Q: What does ML-r2SCAN meta-GGA give for Be6 Hf2 Ni27 Sc1 (space group No. 6)?
A: The second-order elastic constant C66 is 106.7 GPa.